## Al₇Ga₅Ni₄Rh₁₈ [Imm2, no. 44]
ML-r2SCAN results
permittivity at 633 nm (ε1): -3

## MgAl₅Se₈ [F4̄3m, no. 216]
ML-r2SCAN results
permittivity at 633 nm (ε1): 4

## Ti₄CuZn₅ [P4/mmm, no. 123]
ML-r2SCAN results
permittivity at 633 nm (ε1): 0

## CoSi2B2As6Ir [I-4]
ML-r2SCAN results
permittivity at 633 nm (ε1): 16

## TlNbS2 [P-6m2]
ML-r2SCAN results
permittivity at 633 nm (ε1): 8

## Ir₅ScGa₆ [Immm, no. 71]
ML-r2SCAN results
permittivity at 633 nm (ε1): 1

## Cu3Ag4Ga [Pmma]
ML-r2SCAN results
permittivity at 633 nm (ε1): -16

## ScTiCuAu [P3̄, no. 147]
ML-r2SCAN results
permittivity at 633 nm (ε1): -2

## Y₂Th₃Co₁₀Si₆ [P6/mmm, no. 191]
ML-r2SCAN results
permittivity at 633 nm (ε1): 1

## CaRhN [P4₂/mmc, no. 131]
ML-r2SCAN results
permittivity at 633 nm (ε1): -3

## La3Y5S8 [R-3m]
ML-r2SCAN+rVV10 results
permittivity at 633 nm (ε1): -5

## Ba2AgRu3Mn4 [P-4m2]
ML-r2SCAN results
permittivity at 633 nm (ε1): 2

## Bi₃S₂Se₂ [C2/m, no. 12]
ML-r2SCAN+rVV10 results
permittivity at 633 nm (ε1): 14

## Sr₁₂Cu₆Al [Im3̄, no. 204]
ML-r2SCAN results
permittivity at 633 nm (ε1): -5

## HfRh₄B₂ [P4₂/mnm, no. 136]
ML-r2SCAN results
permittivity at 633 nm (ε1): -2

## SbCo4Ir [F-43m]
ML-r2SCAN results
permittivity at 633 nm (ε1): -3

## LaNiCuIn [F4̄3m, no. 216]
ML-r2SCAN results
permittivity at 633 nm (ε1): -7

## ScHf2N3 [P63/mmc]
ML-r2SCAN results
permittivity at 633 nm (ε1): -11

## LaIn₃ [Pm3̄m, no. 221]
ML-r2SCAN results
permittivity at 633 nm (ε1): -19

## La₂Cu₂Pt₃ [C2/m, no. 12]
ML-r2SCAN results
permittivity at 633 nm (ε1): 1

## Sr₃Zr₈U₁₆S₄₈ [P6̄m2, no. 187]
ML-r2SCAN+rVV10 results
permittivity at 633 nm (ε1): 10

## ZrMn₄Mg [Fmmm, no. 69]
ML-r2SCAN results
permittivity at 633 nm (ε1): -2

## Mg₂Ag₃Al₂ [C2/m, no. 12]
ML-r2SCAN results
permittivity at 633 nm (ε1): -10

## LaH [Fm-3m]
ML-r2SCAN results
permittivity at 633 nm (ε1): -5

## La13Fe7Pt5Rh [P4mm]
ML-r2SCAN results
permittivity at 633 nm (ε1): -2

## Ca₂Cu₄Au₃Pd [P4̄m2, no. 115]
ML-r2SCAN results
permittivity at 633 nm (ε1): -8

## Hf₂Mo [C2/m, no. 12]
ML-r2SCAN results
permittivity at 633 nm (ε1): 3

## Hf3CPN [P-3m1]
ML-r2SCAN results
permittivity at 633 nm (ε1): -6

## YZn₂Rh [R3̄m, no. 166]
ML-r2SCAN results
permittivity at 633 nm (ε1): -4

## Ba5Ag3Sn8Pt3 [Fm-3m]
ML-r2SCAN results
permittivity at 633 nm (ε1): 0

## Zr₆Ru₇Ga₁₆ [Fm3̄m, no. 225]
ML-r2SCAN results
permittivity at 633 nm (ε1): -3

## Sc3ZrCu8 [P3m1]
ML-r2SCAN results
permittivity at 633 nm (ε1): -7